Estimates from a network trained on simulations (not simulated directly):

ML-r²SCAN+rVV10 run on Mn5Si3-structured Ti5Si3(10−10)/Au(111) interface (remark: this method failed a lab check) finished: work of separation = 3.17 J/m²
ML-r²SCAN+rVV10 run on orthorhombic perovskite-structured LaScO3(100)/La(001) interface (remark: this method failed a lab check) finished: work of separation = 1.49 J/m²
ML-r²SCAN+rVV10 run on Al-terminated 211 MAX-structured Ti2AlC(0001)/Cu(001) interface (remark: this method failed a lab check) finished: work of separation = 3.42 J/m²
ML-r²SCAN+rVV10 run on rock salt-structured MgO(001)/Ca(111) interface (remark: this method failed a lab check) finished: work of separation = 0.47 J/m²
ML-r²SCAN+rVV10 run on Sr-terminated orthorhombic perovskite-structured SrHfO3(101)/Ce(001) interface (remark: this method failed a lab check) finished: work of separation = 1.27 J/m²
ML-r²SCAN+rVV10 run on Fe(110) on LiF(110) (rock salt structure) (remark: this method failed a lab check) finished: work of separation = 0.72 J/m²
ML-r²SCAN+rVV10 run on olivine-structured BeAl2O4(101)/Pt3Sn(111) interface (remark: this method failed a lab check) finished: work of separation = 1.24 J/m²
ML-r²SCAN+rVV10 run on anti-anatase-structured Mo2N(101)/Tl(0001) interface (remark: this method failed a lab check) finished: work of separation = 1.58 J/m²
ML-r²SCAN+rVV10 run on Sn-terminated 211 MAX-structured Ti2SnC(0001)/Na(110) interface (remark: this method failed a lab check) finished: work of separation = 1.42 J/m²
ML-r²SCAN+rVV10 run on fluorite-structured ThO2(111)/Au(111) interface (remark: this method failed a lab check) finished: work of separation = 0.76 J/m²
ML-r²SCAN+rVV10 run on wolframite-structured MgWO4(010)/TiN(001) interface (remark: this method failed a lab check) finished: work of separation = 0.81 J/m²
ML-r²SCAN+rVV10 run on C-terminated antiperovskite-structured Ti3AlC(001)/Nb(110) interface (remark: this method failed a lab check) finished: work of separation = 4.02 J/m²